All values below are estimates from a machine-learned model of what the named method would give, not calculations or measurements. Some random noise has been added.

Our ML-r2SCAN estimate of the work of separation for the Pd(111)/polar orthorhombic hafnia-type ZrO2(110) junction incorporating 12.1 O atoms per square nanometre (remark: not checked against measurements) is 0.6 J m-2.
We report the ML-HSE06 E_b (neutral pair from neutral constituents, isolated defects minus complex) for the Cu-Y pair (Cuᵢ–Y_{Si}) in Si as 2.4 eV.
Here the work of adhesion (energy per area to part the interface into relaxed surfaces, leaving the impurity where the energy is lower) for an interface holding H at a dose of 6.8e14 cm^-2 between Pb(111) and Ta-terminated Ta2AlC(0001) (remark: this method has passed no lab check, and failed one on pairs that react) is given by ML-r²SCAN+rVV10 as 1.7 J m-2.
Density functional theory with ML-HSE06 puts the binding energy Eb for neutral pair from neutral constituents (energy cost of separating the pair) for the B_i-Cl_O associate in sinoite (Si2N2O) at 0.2 eV.
At the ML-r²SCAN+rVV10 level, the separation energy per unit area (after relaxation, impurity kept on the side that minimizes the energy) for an interface holding 0.11 ML of O between Ni(111) and α-silicon nitride-type Si3N4(0001) (remark: this method failed its lab check) is 2.20 J m-2.
Here the separation energy per unit area (after relaxation, impurity kept on the side that minimizes the energy) for the Pb(001)/Mo2C(111) stack with 2.7e14 atoms/cm² of S between the layers (remark: not checked against measurements) is given by ML-r2SCAN as 0.7 J m-2.
For a Ru–As defect pair (Ruᵢ–As_Hf) in m-HfO₂, the binding energy for neutral pair from neutral constituents (positive = bound) expected from ML-HSE06 is 2.05 eV.
Question: For the a-Y0.8Sr0.2O1.4/Si(001) interface with an extra Cl atom between lattice sites (remark: an idealized interface; a learned potential made the glass), what is the segregation energy per dopant atom in ML-r2SCAN? Answer: about -5.2 eV.
Property: binding energy (positive if they attract) (between neutral defects); system: a N(Ge)-Fe(i) pair in Ge; ML-HSE06 value: 2.9 eV.
Modelling an extra Nb atom between lattice sites attached to a vacant site bordered by one Bi in substitutional positions in diamond-cubic Ge (Fd-3m) with ML-HSE06, one finds that the neutral-interstitial binding energy is 2.7 eV.
Using ML-HSE06, we find that the trapping energy (energy released when the neutral cluster binds one more neutral interstitial) for diamond cubic silicon (Fd-3m) containing the Cr_i defect attached to a dopant-vacancy complex of composition Sn3V is 2.3 eV.
For a system consisting of W(110) in contact with α-cristobalite-type SiO2(111) across an interface containing N impurities at 1.0e15 cm⁻² (remark: this method failed a lab check: a work of adhesion's change between two substrates), the ML-r²SCAN+rVV10 relaxed separation work is 0.59 J m-2.
For the interface segregation energy (referenced to the dopant inside the semiconductor, negative if the best interface site attracts it) of Bi on the Si sublattice at the buried interface of HfGe2-covered Si(001) (remark: an idealized interface), ML-r2SCAN yields -0.7 eV.
